Learned estimates of DFT results for real and hypothetical materials

compound, space group, theory, bulk modulus [GPa]
Ca5(PO4)3, P63/m, ML-r2SCAN meta-GGA, 85
Cu5Ge, "Cmmm, no. 65", ML-GGA-PBEsol, 158